compound & space group & theory & valence spin splitting [meV] \\
\hline
MgNi2SbO6 & R3 & ML-r²SCAN + SOC & 7.02 \\
Zr2RhIrGeTe & Pmm2, no. 25 & ML-r²SCAN + SOC & 0.24 \\
C15H11ClLiN3O4 & P-1, no. 2 & ML-r²SCAN + SOC & 0.00 \\
CaHf7O15 & P-1, no. 2 & ML-r²SCAN + SOC & 0.00 \\
Ac3Ba2Ta3O14 & R-3m & ML-r²SCAN + SOC & 0.00 \\
Ce2ZrAt9H3 & P-1, no. 2 & ML-r²SCAN + SOC & 0.00 \\
Mg2Ni2OF6 & Pbam & ML-r²SCAN + SOC & 0.00 \\
MgGa2N2 & P63/mmc, no. 194 & ML-r²SCAN + SOC & 0.00 \\